Q: What does ML-r2SCAN+U give for TbFe(AsO4)(OH) (Pnma)?
A: The rigidity modulus is 56 GPa.

Q: What does ML-r2SCAN meta-GGA give for a dilute W dopant in Au (#191)?
A: The ΔH_sol (elemental solute reference) is 2.5 eV.

Task: estimate the ML-r2SCAN+rVV10 result for a neutral missing thallium atom in TlCa₃InTe₄ (#156) (in the thallium-rich limit).
Answer: formation energy 0.4 eV

Task: estimate the ML-r2SCAN+rVV10 result for (Cl₃)(AsF₆) (#14).
Answer: effective mass of holes 18 m₀

Q: What does ML-r2SCAN meta-GGA give for a-B₀.₈₅H₀.₁₅ (density 2.144 g/cm³) (remark: a learned potential made the glass)?
A: The εs is 14.

Task: estimate the ML-r2SCAN+rVV10 result for CuSO₃ (#12).
Answer: effective mass of holes 4 m₀

Q: What does an ML model of a dielectric-dependent hybrid + SOC give for the PbHfO₃/NaNbO₃ heterojunction, (001) orientation, at the in-plane lattice constant of LaInO₃ (remark: this method failed a lab check)?
A: The valence band discontinuity ΔEv (positive if higher in PbHfO₃) is 0.5 eV.

Task: estimate the ML-r2SCAN meta-GGA result for Cr₃AlPt₄ (#47) (remark: without LO-TO splitting).
Answer: maximum zone-center phonon frequency (no LO-TO splitting) 285 cm⁻¹